Estimates, from a fitted model

# ML-estimated volume per atom [Å³ per atom]; ML-estimated bulk modulus [gigapascals]; ML-estimated shear modulus [GPa]
Na₂H₄MoSO₂ = 13.6 23.0 12.7
S2TeTm2 = 27 55 27.8
CoGd2O6Sc = 11.7 180 87
V₄NaTe₈ (No. 55) = 25 39.7 16.7
SrSiPb0.9Ba0.1O4 = 15.1 71 37.7
H₈C₈BrO₂ = 10.6 10.8 5.1
Er₆Ti₉Si₁₃ = 17.1 119 79
NaNbSnHO₄F = 13.3 52 26.2
InBi2IO4 = 17.9 75 35.0
LiNbO₂.₉₈S₀.₀₂ = 10.6 122 63
Ca2FeBO5 = 11.5 120 53
Cs₂Cd₂O₃ = 21 42.3 16.2
Cs3ScMo3O12 = 19.6 30.2 16.1
HoPr = 32 36.2 19.1
Y₃VPbO₈ = 14.1 107 51
RbZr3Au = 28 43.9 23.9
ONi2Ge = 11.8 143 47.3
SrBa₀.₇Ca₁.₃WN₄ (No. 61) = 17.4 80 43.5
BaSe₂P₄ = 25 26.1 15.7
BaMnBiCoO₆ = 12.7 100 51
KNa₂(SeH)₃ = 23 14.2 7.0
NaNiHSO₅ = 10.4 64 33.9
CsSr₃PrSeS₄ = 30 43.9 26.6
Zn₁.₄Sr₀.₆RuO₄ = 12.2 130 43.9